Machine-learning estimates, not calculations

Crystal; Method; Work of separation [J/m²]
Pm-3n Nb3Au(100) on Fm-3m Co(100); estimated r²SCAN+rVV10; 4
ZrW2(100) on palladium silicide (10-10); estimated r²SCAN+rVV10; 4.52
molybdenum disilicide (001) on platinum(100); estimated r²SCAN+rVV10; 5.29
yttrium nitride (100) on thallium bromide (100); estimated r²SCAN+rVV10; 0.36